Crystal & Space group & System & Theory & Remark & Result \\
\hline
Ni(100)–ML phosphorene interface & - & - & ML-r2SCAN+rVV10 & - & W$_{ad}$ (unrelaxed) 4.22 J m-2 \\
amorphous Ta55Ba29W16 oxide & - & - & ML-r2SCAN+rVV10 & a learned potential made the glass & dens. 6.74 g/cm^3 \\
glassy Fe-Si-B-Ni (15 at.% Si, 10 at.% B and 10 at.% Ni, balance Fe) & - & - & ML-r²SCAN & a learned potential made the glass & dens. 7.10 g/cm^3 \\
amorphous SiO$_2$/HfO$_2$ with a dipole layer of Nd oxide (3.6×10¹⁴ cations/cm²) & - & - & ML-r²SCAN & a learned potential made the glass; this method failed a lab check; the HfO2 is largely crystalline & change in threshold voltage -0.574 V \\
triclinic Hf$_2$Tl$_6$Pd$_5$F$_{24}$ & P-1 & interstitial hydrogen atom (H$_{\mathrm{i}}$), in the growth regime where the defect forms most readily & ML-r2SCAN with HSE06 band edges & further charges may be stable & defect formation energy E^f for a mid-gap Fermi level 0.99 eV \\
antiperovskite Gd$_3$AlC & - & interchange of one C atom and one Al atom, charge: 0 & ML-r²SCAN & - & defect formation energy E$_{form}$ of a closely spaced antisite pair 3.91 eV \\
tetragonal BaCu$_2$O$_2$(112) covered by hexagonal Ti(10-11) & - & - & ML-r2SCAN+rVV10 with HSE06 band edges & this method failed a lab check & Schottky barrier Φ$_n$ 0.40 eV \\
(211)-oriented triclinic Ba$_6$SnGe$_2$P$_6$ surface & P-1 & - & ML-r²SCAN & - & E$_{ads}$ of CO (r2SCAN) -0.73 eV \\
Ba-Si-Se glass (41 at.% Si and 15 at.% Se, balance Ba) & - & - & ML-r2SCAN+rVV10 & a learned potential made the glass & tensile modulus 33.1 GPa \\
a-Al$_2$O$_3$ with a Tl$_3$W metal gate & - & - & ML-r²SCAN & a learned potential made the glass; this method failed a lab check & Φ$_m$,eff 3.84 eV \\
hexagonal AgRu$_6$P$_4$ & P-6m2 & - & ML-r²SCAN & - & Drude plasma frequency 3.10 eV \\
tetragonal Ag$_2$GaAlS$_4$ & I-4 & lanthanum atom occupying an aluminum lattice site (LaAl) & ML-HSE06 & further charges may be stable & (+/0) charge transition level above the VBM 0.22 eV \\
CsAg2BrCl2 & P21/m & - & ML-r2SCAN+rVV10 & - & estimated bandgap 2.41 eV \\
Si$_{18.7}$Al$_{11.2}$Sc$_{10}$O$_{42.1}$N$_{18}$ glass & - & - & an ML model of a learned potential & - & dens. 3.00 g/cm^3 \\
monoclinic VSbSe & C2/m & - & ML-r2SCAN+rVV10 & - & Drude plasma frequency 2.09 eV \\
(100)-oriented cubic CuAgAuGa surface & F-43m & - & ML-r²SCAN & - & r²SCAN ΔE$_{ads}$(H) 0.05 eV \\
a-HfO$_2$ with a RuW metal gate, with 4.5 interfacial O atoms per nm² & - & - & ML-r²SCAN & a learned potential made the glass; this method failed a lab check & Φ$_m$,eff 4.58 eV \\
β-In$_{0.25}$Ga$_{1.75}$O$_3$/β-Al$_{0.75}$Ga$_{1.25}$O$_3$ heterostructure grown on β-AlIn$_{0.5}$Ga$_{0.5}$O$_3$(001) & - & - & an ML model of a dielectric-dependent hybrid with spin–orbit coupling & this method failed a lab check & valence-band offset (β-In$_{0.25}$Ga$_{1.75}$O$_3$ minus β-Al$_{0.75}$Ga$_{1.25}$O$_3$) 0.01 eV \\
orthorhombic Bi$_2$TeO$_5$(100)/cubic BaSnO$_3$(110) interface & - & - & ML-r2SCAN+rVV10 with HSE06 band edges & - & valence-band offset (Bi$_2$TeO$_5$ minus BaSnO$_3$) 1.17 eV \\
tetragonal S$_2$NiIn & P4/mmm & interchange of one Ni atom and one In atom, charge: 0 & ML-r²SCAN & - & defect formation energy E$_{form}$ of a closely spaced antisite pair 1.04 eV \\
V$_2$AlC/CdSe(10-10) contact & - & - & ML-r2SCAN with HSE06 band edges & this method failed a lab check & Schottky barrier Φ$_n$ -0.24 eV \\
rhombohedral CdCN$_2$(11-20) covered by orthorhombic Y$_3$Ge$_5$(011) & - & - & ML-r2SCAN+rVV10 with HSE06 band edges & this method failed a lab check & Schottky barrier Φ$_n$ 1.87 eV \\
(201)-oriented orthorhombic Sc$_4$Sb$_3$As surface & Pmma & - & ML-r2SCAN+rVV10 & - & work function φ 4.29 eV \\
IGTO glass (In:Sn:Ga = 53:26:21) & - & - & ML-r2SCAN+rVV10 & a learned potential made the glass & tensile modulus 115 GPa \\